# Properties predicted by machine learning for possibly hypothetical materials (not calculations)

Compound & Space group & Method & Absorption of a small sphere in water (400 to 700 nm) [μm²/μm³] \\
\hline
AgHf2LuN & I4/mmm, no. 139 & ML-DFT-r2SCAN & 15 \\